Output of a DFT surrogate for materials that may not exist (not first-principles results).

Within ML-r2SCAN+rVV10, tetragonal beryllium zinc sulfide (BeZn3S4) (space group I-42m) is found to have a cohesive energy of 3.66 eV per atom.
orthorhombic calcium magnesium silicide (Ca3MgSi2) (space group Ibam) was studied in ML-r²SCAN, where its cohesive energy equals 3.30 eV per atom.
hexagonal DyFe2Co3 intermetallic (space group P63mc) was studied in ML-r²SCAN, where its cohesive energy equals 4.75 eV per atom.
Cs2AgEuBr6 (space group Fm-3m) was studied in ML-r2SCAN+rVV10, where its cohesive energy equals 3.28 eV per atom.
ZnAlPS (space group R3m) was studied in ML-r²SCAN, where its cohesive energy equals 3.72 eV per atom.
BaNi3Sn2 (space group Imm2) was studied in ML-r²SCAN, where its cohesive energy equals 4.01 eV per atom.
Within ML-r²SCAN, hexagonal Au2ZnGa2 intermetallic (space group P63/mmc) is found to have a cohesive energy of 3.00 eV per atom.
Within ML-r2SCAN+rVV10, tetragonal TeSn3As (space group P-42m) is found to have a cohesive energy of 3.23 eV per atom.
tetragonal Sc4FeGa3 intermetallic (space group P4/mmm) was studied in ML-r²SCAN, where its cohesive energy equals 4.17 eV per atom.
Within ML-r²SCAN, Pt4CuSb3 (space group P1) is found to have a cohesive energy of 4.63 eV per atom.
orthorhombic Pd5C3Bi (space group Amm2) was studied in ML-r²SCAN, where its cohesive energy equals 5.06 eV per atom.
Within ML-r²SCAN, tetragonal lead cerium thorium oxide (PbCeTh2O8) (space group I-4m2) is found to have a cohesive energy of 6.73 eV per atom.
monoclinic silver indium fluoride (AgInF4) (space group P2/c) was studied in ML-r²SCAN, where its cohesive energy equals 3.67 eV per atom.
monoclinic Sr2VP3O12 (space group C2/c) was studied in ML-r²SCAN, where its cohesive energy equals 5.73 eV per atom.
Within ML-r2SCAN+rVV10, Na3Mg2PaS6 (space group C2/m) is found to have a cohesive energy of 4.37 eV per atom.
Ag2MgSiSeS3 (space group Cm) was studied in ML-r²SCAN, where its cohesive energy equals 3.66 eV per atom.